Crystal	Symmetry	Functional	Valence spin splitting coefficient α [eV Å]
Ag₅SbS₄	Immm	ML-r²SCAN with spin–orbit coupling	0.0000